Machine-learning estimates, not calculations

Re migration by the vacancy mechanism in InP (space group F-43m) (zinc-blende, on In's site, paired with a vacancy of In, charge -1) was studied in estimated DFT (r2SCAN), where its migration barrier equals 2.12 eV.
Within ML-predicted DFT (r2SCAN), Cr hopping between interstitial positions in tetragonal zirconia (q=0) is found to have a migration barrier of 1.84 eV.
The F-La pair (F_O–La_In) in InGaZnO4 (IGZO) (space group P2/m, No. 10) (an ordered alloy) was studied in estimated hybrid DFT (HSE06), where its binding energy of the complex for F_O^{•} + La_In^{×} -> (F_O–La_In)^{•} (energy cost of separating the pair) equals 0.18 eV.
The B-Pd pair (B_C–Pd_Si) in 4H-silicon carbide (space group P63mc, No. 186) was studied in ML-estimated hybrid DFT (HSE06), where its binding energy of the complex for B_C^{×} + Pd_Si^{•} -> (B_C–Pd_Si)^{•} (energy cost of separating the pair) equals 1.79 eV.
Within ML-hybrid DFT (HSE06), Be on Hf's site next to La on Hf's site in monoclinic HfO2 (space group P21/c) (remark: shallow levels aren't counted) is found to have a transition level ε(0/−) measured from the VBM of 1.05 eV.
The vacancy-Na pair (V_N–Na_i) in GaN (gallium nitride) was studied in ML-estimated hybrid DFT (HSE06), where its binding energy of the complex for p-type limit, EF = Ev (energy cost of separating the pair) equals -1 eV.
Within estimated hybrid DFT (HSE06), the Ba-Li pair (Ba_Ga–Li_Ga) in monoclinic gallium oxide (remark: shallow levels aren't counted) is found to have a transition level ε(+/0) measured from the VBM of 1.05 eV.
Be on Mo's site next to interstitial Mn in 2H-MoS2 (space group P63/mmc) was studied in ML-hybrid DFT (HSE06), where its binding energy of the complex for Be_Mo′ + Mn_i^{••} -> (Be_Mo–Mn_i)^{•} (energy cost of separating the pair) equals 2.1 eV.
Within estimated hybrid DFT (HSE06), the As-P pair (As_N–P_N) in β-silicon nitride is found to have a binding energy of the complex for As_N^{×} + P_N′′ -> (As_N–P_N)′′ (energy cost of separating the pair) of 0.73 eV.
The Ga-Cl pair (Ga_Al–Cl_i) in sapphire (alumina) was studied in estimated hybrid DFT (HSE06), where its binding energy of the complex for Ga_Al^{×} + Cl_i^{•} -> (Ga_Al–Cl_i)^{•} (energy cost of separating the pair) equals 0.21 eV.
Within surrogate hybrid DFT (HSE06), Zr on Ga's site next to a vacancy of As in zinc-blende GaAs (space group F-43m) is found to have a binding energy of the complex for neutral defects (energy cost of separating the pair) of 1.63 eV.
Within estimated DFT (r2SCAN), Pt hopping between interstitial positions in zinc-blende boron nitride (q=0) is found to have a migration barrier of 1.53 eV.
The Fe-N pair (Fe_Zn–N_i) in ZnSe (zinc selenide) was studied in surrogate hybrid DFT (HSE06) (remark: shallow levels aren't counted), where its transition level ε(0/−) measured from the VBM equals 1.14 eV.
The Cd-Si pair (Cd_Al–Si_Al) in AlAs (aluminum arsenide) was studied in surrogate hybrid DFT (HSE06), where its binding energy of the complex for Cd_Al′ + Si_Al^{•} -> (Cd_Al–Si_Al)^{×} (energy cost of separating the pair) equals 0.41 eV.
Within surrogate hybrid DFT (HSE06), the In-vacancy pair (In_Hf–V_Hf) in hafnon (hafnium silicate) is found to have a binding energy of the complex for In_Hf′ + V_Hf′′′′ -> (In_Hf–V_Hf)′′′′′ (energy cost of separating the pair) of -1.24 eV.
The P-Be pair (P_C–Be_i) in diamond (carbon) was studied in ML-estimated hybrid DFT (HSE06), where its binding energy of the complex for neutral defects (energy cost of separating the pair) equals 0.84 eV.